# Approximate values from a learned model for known or invented materials

tetragonal BaY2ZnS5 (001) surface [I4/mcm, tetragonal], from the bulk band edges by ML-HSE06 → ionisation energy 5.66 eV
monoclinic FeAl2 (100) surface [P2_1/c, monoclinic], from the bulk band edges by ML-r²SCAN → ionisation energy 4.23 eV
SrNb3O7 [Pnma], (110) surface, from the bulk band edges by ML-r²SCAN+U → ionisation energy 3.84 eV
LaZn2O2(PO4) [Cmcm], (131) surface, from the bulk band edges by ML-r²SCAN → ionisation energy 6.77 eV
BaAgSb [P63/mmc], (10-11) surface, from the bulk band edges by ML-r²SCAN+rVV10 → ionisation energy 2.39 eV
trigonal Cd2TeSe (11-20) surface [P3m1, trigonal], from the bulk band edges by ML-r²SCAN+rVV10 → ionisation energy 5.50 eV
orthorhombic Zn2SiO4 (001) surface [Imma, orthorhombic], from the bulk band edges by ML-r²SCAN → ionisation energy 6.95 eV
tetragonal Ra2CaIn2O6 (114) surface [I4/mmm, tetragonal], from the bulk band edges by ML-HSE06 → ionisation energy 4.53 eV
monoclinic Cr3Am(BO3)4 (011) surface [C2, monoclinic], from the bulk band edges by ML-r²SCAN+U → ionisation energy 5.71 eV
orthorhombic Zr2NbO4 (010) surface [Pbam, orthorhombic], from the bulk band edges by ML-HSE06 → ionisation energy 4.00 eV
rhombohedral MgCdS2 (0001) surface [R32, rhombohedral], from the bulk band edges by ML-HSE06 → ionisation energy 6.70 eV
monoclinic BaBe2SiSnS6 (012) surface [P2_1, monoclinic], from the bulk band edges by ML-r²SCAN+rVV10 → ionisation energy 5.80 eV
BaZrF6 [Cmme], (110) surface, from the bulk band edges by ML-HSE06 → ionisation energy 10.07 eV
triclinic Be11Zn2As3Au3S24 (01-1) surface [P-1, triclinic], from the bulk band edges by ML-HSE06 → ionisation energy 6.34 eV
tetragonal Pb3Ti2O7 (001) surface [I4/mmm, tetragonal], from the bulk band edges by ML-r²SCAN → ionisation energy 4.52 eV
monoclinic CrCl2 (20-1) surface [C2/m, monoclinic], from the bulk band edges by ML-HSE06 → ionisation energy 6.80 eV
Bi2(SeO3)3 [P21/c], (001) surface, from the bulk band edges by ML-HSE06 → ionisation energy 7.01 eV
orthorhombic AgPdRhO4 (011) surface [Imma, orthorhombic], from the bulk band edges by ML-r²SCAN → ionisation energy 4.49 eV
Tl4La3CeS8 [Pca21], (100) surface, from the bulk band edges by ML-r²SCAN → ionisation energy 3.71 eV
Tl3AsS4 [Pmn21], (010) surface, from the bulk band edges by ML-r²SCAN → ionisation energy 5.13 eV
tetragonal VO2 (310) surface [I4/m, tetragonal], from the bulk band edges by ML-HSE06 → ionisation energy 7.27 eV
monoclinic Sr2Y2Se5 (110) surface [P2_1/m, monoclinic], from the bulk band edges by ML-r²SCAN → ionisation energy 5.11 eV
rhombohedral CaGeO3 (0001) surface [R-3, rhombohedral], from the bulk band edges by ML-r²SCAN+U → ionisation energy 3.96 eV
monoclinic InGa2As3 (11-1) surface [Cc, monoclinic], from the bulk band edges by ML-HSE06 → ionisation energy 5.18 eV
triclinic Y4Hf3O12 (001) surface [P-1, triclinic], from the bulk band edges by ML-r²SCAN → ionisation energy 7.08 eV
trigonal Cu4V2O9 (0001) surface [P-3c1, trigonal], from the bulk band edges by ML-HSE06 → ionisation energy 6.51 eV
NaSr3Ge2RhS9 [Pm], (011) surface, from the bulk band edges by ML-HSE06 → ionisation energy 5.60 eV
rhombohedral CdZrO3 (11-20) surface [R-3, rhombohedral], from the bulk band edges by ML-r²SCAN → ionisation energy 7.27 eV
tetragonal Ba2SrGa6Bi2O14 (101) surface [I4/mmm, tetragonal], from the bulk band edges by ML-HSE06 → ionisation energy 5.40 eV
monoclinic Ba2HgF6 (012) surface [P2_1/c, monoclinic], from the bulk band edges by ML-HSE06 → ionisation energy 8.10 eV
Sr2P6O17 [P21], (110) surface, from the bulk band edges by ML-HSE06 → ionisation energy 8.92 eV
La3YU6Fe4O21 [P-1], (011) surface, from the bulk band edges by ML-r²SCAN+U → ionisation energy 3.30 eV